# Neural-network predictions for known or invented materials (not first-principles results)

Calculations on tetragonal In2Co2Tb (No. 139) with ML-r²SCAN yield an imaginary part of the interband dielectric function at 2 eV of 19.
With ML-r²SCAN, we obtain for a neutral F vacancy defect in trigonal TaLi2F6 (No. 162) (F-rich) a formation energy before relaxation of 7 eV.